A fitted model's guesses for known or invented materials:

1. trigonal ordered CdTe0.8Se0.2 (space group P3m1, no. 156): ML-DD-RSH-CAM with spin-orbit coupling estimated band gap 1.33 eV